Q: What does ML-r²SCAN with HSE06 band edges give for Hᵢ in magnesium nitride (Mg₃N₂) (#206) (in the growth regime where the defect forms most readily) (remark: further charges may be stable)?
A: The energy of defect formation with the Fermi level at the gap centre is 0.33 eV.

Task: estimate the ML-DFT (r2SCAN) result for ZnSe(110) covered by K.
Answer: interfacial energy -1.89 J/m²

Q: What does ML-r²SCAN with hybrid band edges, after melting in r²SCAN give for amorphous La₀.₇Ta₀.₃S₁.₈ deposited on Si (remark: this method failed a lab check)?
A: The conduction band offset (CBO, La₀.₇Ta₀.₃S₁.₈ relative to Si) is 1.13 eV.

Task: estimate the ML-r²SCAN+rVV10 result for LuMg(111) on monoclinic MoO₂(010) (remark: this method failed a lab check).
Answer: work of separation 3.66 J/m²

Q: What does ML-DFT (r2SCAN) give for V3Sb on O-terminated diamond(111)?
A: The interfacial energy is -4.62 J/m².

Q: What does ML-DFT (r2SCAN) give for the largely disordered Mg/amorphous SiO₂ interface (remark: a learned potential made the glass; this method failed a lab check)?
A: The WF_eff is 3.26 eV.

Q: What does ML-r²SCAN with HSE06's shift give for amorphous Ta59Ir34Nb7 oxide (remark: a learned potential made the glass; this method failed a lab check)?
A: The predicted Tauc bandgap E_g is 4.05 eV.

Task: estimate the ML-r²SCAN+rVV10 result for V₂Al₂TiP₂O₁₅ (#2).
Answer: shear modulus 67 GPa

Q: What does ML-DFT-PBEsol give for the Y-Pd-Au compound YPdAu₂ (#69)?
A: The bulk modulus is 134 GPa.

Q: What does ML-r²SCAN+rVV10 give for P-4m2 AlInP2(100) [zincblende (110)] on Imma Zn2SnO4(010) [spinel (110)] (remark: this method failed a lab check)?
A: The work of separation is 2.51 J/m².

Task: estimate the ML-DFT (r2SCAN) result for CsSmS3 (P21/c).
Answer: static dielectric constant 10.5

Task: estimate the ML-DFT (r2SCAN) result for the Ba-Y-Mn-Al compound BaY₂MnAl₅ (#62).
Answer: predicted band gap 0.00 eV

Q: What does ML-r²SCAN+rVV10 with HSE06 band edges give for the In(101)/SrO(110) interface?
A: The electron barrier height is 1.22 eV.

Task: estimate the ML-r²SCAN+rVV10 with HSE06 band edges result for XeIF₇(001)/trigonal La₂O₃(0001).
Answer: VBM of XeIF₇ relative to La₂O₃ -3.22 eV

Task: estimate the ML-DFT (r2SCAN) result for niobium tungsten molybdenum boride (NbWMo₂B₄) (#38).
Answer: bulk modulus 322 GPa

Task: estimate the ML-r²SCAN+U on a learned potential's paths result for V_O migration in barium titanium tantalum oxide (Ba₃Ti₂TaO₉) (#164) (path: the easiest).
Answer: activation energy for migration 1.86 eV